All results below come from a machine-learned surrogate that estimates what the named method would give; none is a calculation or measurement. Some random noise has been added.

Turning to Fe(110) on Al-ended γ-LiAlO2-type LiAlO2(101) with S impurities at 1.2e15 cm⁻² between them (remark: not checked against measurements), the ML-estimated r2SCAN relaxed interfacial work of separation amounts to 0.0 J/m².
In the ML-estimated r2SCAN description of Ti2N(111) (anti-rutile structure) covered first with 12.5 P atoms per square nanometre and then with Cu(111) (remark: not checked against measurements), the relaxed work of separation is 1.39 J/m².
Note on the Al(111)/rhombohedral trifluoride-type AlF3(01-12) interface after the addition of B at a coverage of 1/3 ML (remark: this method failed a lab check: a work of adhesion's change between two substrates): work of separation (relaxed, with the impurity staying on whichever surface gives the lower energy) with ML-estimated r2SCAN+rVV10 is 0.6 J/m2.
The ML-estimated r2SCAN value of the film-substrate work of separation (including relaxation, with the impurity remaining on the surface where it is more stable) for an overlayer of Pd(111) on RuO2(110) (rutile structure) with F at 14.0 atoms per nm² at the buried interface (remark: not checked against measurements) is 0.9 J/m2.
This section concerns the Sn(100)/KCl(001) (rock salt structure) boundary decorated with 5.1 F atoms per square nanometre (remark: not checked against measurements), whose relaxed separation work in ML-estimated r2SCAN is 0.1 J/m².
